Surrogate-model predictions

At the ML-r2SCAN+rVV10 level, a BaTiO3(100) [Amm2]/CuAlO2(10-10) [P63/mmc] junction shows an ideal work of separation (W_sep) of 0.92 J m-2.